Q: What does ML-r2SCAN+rVV10 give for bilayer CdAsSe3 (remark: this method failed a lab check)?
A: The work of separation is 0.266 J m⁻².

Q: What does ML-r2SCAN+rVV10 give for bilayer LiORb (remark: this method failed a lab check)?
A: The work of separation is 0.345 J m⁻².

Q: What does ML-r2SCAN+rVV10 give for bilayer Nb2O6I (remark: this method failed a lab check)?
A: The work of separation is 0.417 J m⁻².

Q: What does ML-r2SCAN+rVV10 give for bilayer TaNi2As3 (remark: this method failed a lab check)?
A: The work of separation is 0.437 J m⁻².

Q: What does ML-r2SCAN+rVV10 give for bilayer Sr2CoO2Cl2 (remark: this method failed a lab check)?
A: The work of separation is 0.367 J m⁻².

Task: estimate the ML-r2SCAN+rVV10 result for bilayer Ti2AsTe2 (remark: this method failed a lab check).
Answer: work of separation 0.371 J m⁻²

Q: What does ML-r2SCAN+rVV10 give for bilayer CdCl2 (space group 164) (remark: this method failed a lab check)?
A: The work of separation is 0.181 J m⁻².

Q: What does ML-r2SCAN+rVV10 give for bilayer V2CSe2 (remark: this method failed a lab check)?
A: The work of separation is 0.389 J m⁻².

Q: What does ML-r2SCAN+rVV10 give for bilayer TaTe4Cl (remark: this method failed a lab check)?
A: The work of separation is 0.308 J m⁻².

Q: What does ML-r2SCAN+rVV10 give for bilayer CrTe2 (remark: this method failed a lab check)?
A: The work of separation is 0.509 J m⁻².

Q: What does ML-r2SCAN+rVV10 give for bilayer TaNiS3 (remark: this method failed a lab check)?
A: The work of separation is 0.342 J m⁻².

Task: estimate the ML-r2SCAN+rVV10 result for bilayer Nb2CS2 (remark: this method failed a lab check).
Answer: work of separation 0.384 J m⁻²

Task: estimate the ML-r2SCAN+rVV10 result for bilayer ZnB2Se6 (remark: this method failed a lab check).
Answer: work of separation 0.291 J m⁻²

Q: What does ML-r2SCAN+rVV10 give for bilayer TaO(OK)2 (remark: this method failed a lab check)?
A: The work of separation is 0.383 J m⁻².

Task: estimate the ML-r2SCAN+rVV10 result for bilayer CrPS3 (remark: this method failed a lab check).
Answer: work of separation 0.270 J m⁻²

Q: What does ML-r2SCAN+rVV10 give for bilayer Mg2Al2S5 (remark: this method failed a lab check)?
A: The work of separation is 0.246 J m⁻².

Task: estimate the ML-r2SCAN+rVV10 result for bilayer Nb2STe4 (remark: this method failed a lab check).
Answer: work of separation 0.341 J m⁻²

Task: estimate the ML-r2SCAN+rVV10 result for bilayer Zr2GaS2 (remark: this method failed a lab check).
Answer: work of separation 0.383 J m⁻²

Q: What does ML-r2SCAN+rVV10 give for bilayer Th2PSe2 (remark: this method failed a lab check)?
A: The work of separation is 0.289 J m⁻².

Task: estimate the ML-r2SCAN+rVV10 result for bilayer ThTe2 (remark: this method failed a lab check).
Answer: work of separation 0.255 J m⁻²

Task: estimate the ML-r2SCAN+rVV10 result for bilayer Pt2TlS3 (remark: this method failed a lab check).
Answer: work of separation 0.486 J m⁻²

Task: estimate the ML-r2SCAN+rVV10 result for bilayer WNiCl5 (remark: this method failed a lab check).
Answer: work of separation 0.220 J m⁻²

Q: What does ML-r2SCAN+rVV10 give for bilayer WSSe (remark: this method failed a lab check)?
A: The work of separation is 0.353 J m⁻².

Q: What does ML-r2SCAN+rVV10 give for bilayer TiTe2Br2 (remark: this method failed a lab check)?
A: The work of separation is 0.242 J m⁻².